Machine-learning estimates, not calculations

When P-6m2 NbN(10-10) on P63/mmc Ru(10-11) is calculated with ML-r2SCAN+rVV10, the work of separation is 3.13 J/m².

We ran ML-r2SCAN+rVV10 on orthorhombic ScGe(111) on a tetragonal TaP(001) substrate and found that its work of separation is 3.64 J/m².

We ran ML-r2SCAN+rVV10 on P63/mmc Be(10-11) on Immm V3B4(001) and found that its work of separation is 4.12 J/m².

We ran ML-r2SCAN+rVV10 on a Sn(100) coating on Sn-terminated Ti2SnC(0001) (remark: this method has passed no lab check, and failed one on pairs that react) and found that its work of separation is 1.42 J/m².

We ran ML-r2SCAN+rVV10 on Fm-3m Ag(100) on P63/mmc Mg(0001) and found that its work of separation is 1.87 J/m².

When bcc Ta(100) on a cubic SrPd2(111) substrate is calculated with ML-r2SCAN+rVV10, the work of separation is 2.62 J/m².

We ran ML-r2SCAN+rVV10 on tetragonal Ta2Se(001) on a fluorite ThO2(111) substrate (remark: this method failed a lab check: work of separation) and found that its work of separation is 0.44 J/m².

We ran ML-r2SCAN+rVV10 on cubic Sc3InN(110) on an orthorhombic La3TaO7(001) substrate (remark: this method failed a lab check: work of separation) and found that its work of separation is 1.87 J/m².

When hcp Os(0001) on a tetragonal CrO2(110) substrate is calculated with ML-r2SCAN+rVV10, the work of separation is 1.79 J/m².

We ran ML-r2SCAN+rVV10 on CsCl-type YbIn(110) on a monoclinic ZnSiO3(100) substrate (remark: this method failed a lab check: work of separation) and found that its work of separation is 2.79 J/m².

When Pnma Ru4Si3(010) on R-3c InF3(01-12) is calculated with ML-r2SCAN+rVV10 (remark: this method failed a lab check: work of separation), the work of separation is 1 J/m².

When hexagonal TiB2(10-11) on a hexagonal SrP(10-10) substrate is calculated with ML-r2SCAN+rVV10 (remark: this method failed a lab check: work of separation), the work of separation is 2.11 J/m².